Estimates, from a fitted model

# ML-estimated band gap energy [eV]; ML-estimated high-frequency dielectric constant
AgBi2S0.9Se2.1Cl (P21/m) = 0.9, 13
K4YAs2Cl = 1.4, 4.7
Y2VO4(AsO4) = 4.0, 3.7
K4(NbSe5)3 = 1.6, 6.3
RbBiTe2 (rubidium bismuth telluride) = 0.58, 12
InGa6Te10 (indium gallium telluride) = 1.1, 9
InAgGeSe4 = 1.7, 7.4
NdS2Se = 1.6, 7.0
Tm3BWS3O6 = 2.3, 4.9
Sn0.4Si1.6Te3 = 1.1, 11
EuCd2P1.8Sb0.2 = 1.1, 13
Y0.52Eu0.48Ni3O4 (yttrium europium nickel oxide) (Pm-3n) = 1.5, 6.0
Cu2GeSe2.32S0.68 = 1.1, 11
NaCeTe2 (sodium cerium telluride) (R-3m) = 1.8, 5.8
Ba1.88Nb11.25Mo3.75O32 = 0.78, 7.6
SrAuTeF0.92Cl0.08 = 1.6, 6.8